Rough figures, taken from calculations and perturbed at random

Within approximate HSE06, the first-neighbour pair formed by Cu at an interstitial site and one C atom in place of a host Si atom in α-quartz SiO2 (remark: C_Si–Cu_i can rearrange into a lower defect) is found to have a complex binding energy with E_F at mid-gap of 0.07 eV.
A nearest-neighbor pair of Ti in place of one Si atom and C at a N site in β-Si3N4 was studied in approximate HSE06, where its binding energy (positive if they attract) (C_N(-1) + Ti_Si(-1) → C_N–Ti_Si(-2)) equals -0.83 eV.
Within approximate HSE06, a complex of O at a N site and O replacing a N atom in sinoite (Si2N2O) is found to have a reaction energy gain for O_N(+1) + O_N(+1) → O_N–O_N(+2) of -0.85 eV.
Within approximate r2SCAN, Ti_In bound to a nearest-neighbour In vacancy [-2] in In2O3 (bixbyite) (remark: The lowest form's or the saddle's largest moves, in the smaller cell and then in HSE06, add up to over 0.8 Å, so HSE06's value is less sure) is found to have a migration barrier (in all three dimensions) of 2.28 eV.
Within approximate HSE06, N on O's site next to Si on Hf's site in HfZrO4 in Pc (an ordered alloy) (remark: N_O–Si_Hf(+7) may not be converged; N_O–Si_Hf(+5) has rearranged away from the named sites; N_O–Si_Hf(+5) may not be converged) is found to have a charge transition level (+7/+5) below the conduction band minimum of 4.84 eV.
A single Ca atom replacing Hf directly beside one La atom in place of a host Hf atom in baddeleyite-type HfO2 was studied in approximate HSE06 (remark: the host may rearrange around Ca_Hf–La_Hf(-1)), where its transition level above valence band (-1/-3) equals 2.14 eV.
S on the O site paired with a O vacancy with charge +2 in litharge-type SnO was studied in approximate r2SCAN, where its rate-limiting migration barrier (within the (0 0 1) plane) equals 0.82 eV.
A complex of one In atom in place of a host Sn atom and an empty O lattice site at nearest-neighbour separation in cassiterite (SnO2) was studied in approximate HSE06, where its binding energy (positive if they attract) (In_Sn(-1) + v_O(+2) → In_Sn–v_O(+1)) equals 0.84 eV.
The Li interstitial, q = +1 in zircon, ZrSiO4 was studied in approximate r2SCAN, where its kinetic barrier to long-range diffusion (along [0 0 1]) equals 0.21 eV.
N replacing an O atom beside an Al_Sc substitution in cubic Sc2O3 in Ia-3 was studied in approximate HSE06 (remark: the host may rearrange around Al_Sc–N_O(+3)), where its +3/+2 level relative to the VBM equals 1.85 eV.
Within approximate HSE06, a pair made of a vanadium dopant on a Si site and a Si-on-C antisite in 4H-silicon carbide is found to have a binding energy of the complex for Si$_\text{C}^{+1}$ + vanadium$_\text{Si}^{+1}$ -> (Si$_\text{C}$-vanadium$_\text{Si}$)$^{+2}$ (energy released on pairing) of 1.15 eV.
Within approximate HSE06, Ge on Al's site next to La on Al's site in alpha-Al2O3 is found to have a transition level above valence band (+3/+2) of -0.37 eV.
Within approximate HSE06, Si on In's site next to a vacancy of In in In0.5Ga0.5As, with In and Ga in alternate (001) planes (the real alloy is mostly random) is found to have a 0/-1 charge-state transition energy above the VBM of 0.42 eV.
P substituting for Ge as a nearest neighbour of the H_i defect in diamond-cubic Ge in Fd-3m was studied in approximate HSE06, where its pair binding energy for a Fermi level at the valence band's top equals 0.02 eV.
Within approximate HSE06, a complex of Mg on the Ga sublattice and N at a site normally held by O at nearest-neighbour separation in beta-Ga2O3 (remark: Mg_Ga–N_O(+1) is lower with its parts further apart; Mg_Ga–N_O(+1) has rearranged away from the named sites; the host may rearrange around Mg_Ga–N_O(+1)) is found to have a fixed-charge binding energy (q = +1) of 0.97 eV.
A Sb atom occupying a Ge site next to a Ge vacancy in rutile GeO2 was studied in approximate HSE06 (remark: v_Ge can rearrange into a lower defect), where its defect-pair binding energy for Sb_Ge(+1) + v_Ge(-3) → Sb_Ge–v_Ge(-2) equals 1.73 eV.
A complex of Ge at a site normally held by Zr and Cl at a site normally held by O at nearest-neighbour separation in monoclinic ZrO2 in P21/c was studied in approximate HSE06, where its binding energy associated with Cl_O(+1) + Ge_Zr(-2) → Cl_O–Ge_Zr(-1) equals 1.01 eV.
Al_int, q = +1 in Cu2O (cuprite) was studied in approximate r2SCAN (remark: The r2SCAN search in the smaller supercell gave a path whose top lies 0.6 eV above this path's highest saddle in that same cell; r2SCAN's barrier changed by +0.35 eV from the smaller supercell to the larger, so it may not be converged in the cell's size; In r2SCAN a form with the displaced host atom further from the guest, or the host further rearranged, lies up to 0.2 eV below the lowest compact form), where its diffusion barrier (in all three dimensions) equals 0.65 eV.
Ge on Y's site next to Si on Y's site in C-type Y2O3 was studied in approximate HSE06, where its transition level above valence band (+2/0) equals 3.47 eV.
Within approximate HSE06, the Cl interstitial [+1] in InP (zinc-blende) is found to have a migration barrier (in all three dimensions) of 1.16 eV.
Within approximate HSE06, Mg on C's site next to N on C's site in diamond (C) is found to have a binding energy at E_F = the conduction band's bottom of 2.22 eV.
Within approximate HSE06, the nearest-neighbour configuration of a single Si atom replacing Al and one Si atom in place of a host Al atom in rhombohedral perovskite LaAlO3 is found to have a charge-neutral pair binding energy of -0.19 eV.
A complex of lithium at a beryllium site and a V_O vacancy in wurtzite BeO in P63mc was studied in approximate HSE06, where its binding energy, neutral complex from neutral partners equals 4.22 eV.
The C-on-N substitution and C substituting for B side by side in h-BN in P63/mmc was studied in approximate HSE06, where its (0/-1) level measured from the valence band maximum equals 5.39 eV.